These calculated values have been blurred a little, so none is exact.

Going by approximate HSE06, the transition level above valence band (-2/-3) for Ga incorporated on the Si sublattice neighboring Mg incorporated on the Si sublattice in α-quartz silica (remark: Ga_Si–Mg_Si(-3) may not be converged) should be 5.19 eV.
Using approximate r2SCAN, we find that the transition level above valence band (-1/-2) for Nb incorporated on the Hf sublattice neighboring Sc incorporated on the Hf sublattice in monoclinic hafnia (P21/c) is 3.7 eV.
In this work, the transition level above valence band (-1/-2) for Sc incorporated on the Zr sublattice neighboring Si incorporated on the Zr sublattice in baddeleyite (zirconium dioxide) (remark: some electrons of Sc_Zr–Si_Zr(-2) may be the host's own) at the approximate PBE0 level is about 5.5 eV.
According to approximate r2SCAN, the transition level above valence band (-1/-3) for C incorporated on the O sublattice neighboring La incorporated on the Zr sublattice in monoclinic zirconium dioxide (P21/c) equals about 3.1 eV.
